Estimated by a model fitted to DFT

surrogate HSE06 run on diamond-cubic Ge [Fd-3m], complex of Te on the Ge site and substitutional Zn on the Ge sublattice finished: binding energy with the Fermi level at the conduction band's bottom = 1.45 eV
surrogate HSE06 hybrid DFT run on 4H-SiC [P6_3mc], complex of Si-site vanadium and a K interstitial (remark: shallow levels aren't counted) finished: transition level below conduction band (+2/+1) = 2.48 eV
ML-estimated HSE06 run on monoclinic HfO2, La on Hf's site next to interstitial F finished: energy released by the reaction La_Hf(0) + F_i(+1) → La_Hf–F_i(+1) = 1.68 eV
estimated HSE06 run on zinc-blende SiGe [F-43m], C on the Si sublattice paired with S at a site normally held by Si at nearest-neighbour distance, an ordered alloy finished: binding energy of the pair in charge state +2 = 0.03 eV
ML-HSE06 run on α-quartz SiO2, one Te atom in place of a host O atom next to one Zr atom in place of a host Si atom (remark: shallow levels aren't counted) finished: 0/-1 thermodynamic level below the CBM = 0.81 eV
ML-r2SCAN run on ZrSiO4 [I41/amd], migration of interstitial S, zircon-type, charge 0 finished: migration barrier = 0.49 eV
surrogate r2SCAN run on Y3Al5O12 [Ia-3d], W migration by the interstitial mechanism, garnet, charge +1 finished: activation energy for migration = 0.99 eV
surrogate HSE06 run on bixbyite In2O3, calcium substituting for indium next to a Lu_In substitution finished: complex binding energy with E_F at the host's own trapped hole's level = 0.17 eV
ML-predicted HSE06 run on HfZrO4 [Pc], 1NN complex of a single Al atom replacing Hf with Co at an interstitial site, an ordered alloy finished: pair binding energy (Al_Hf(-1) + Co_i(-1) → Al_Hf–Co_i(-2)) = 0.36 eV
ML-predicted r2SCAN run on TiO2 [P42/mnm], Fe(i)(+1), rutile finished: hopping barrier for long-range diffusion = 0.64 eV
estimated HSE06 run on zinc-blende InP [F-43m], complex of substitutional As on the In sublattice and the P vacancy finished: binding energy of the 0 complex = 1.36 eV
ML-HSE06 run on silicon, Sb occupying one Si site and Cu at a site normally held by Si side by side finished: complex binding energy for total charge 0 = 0.83 eV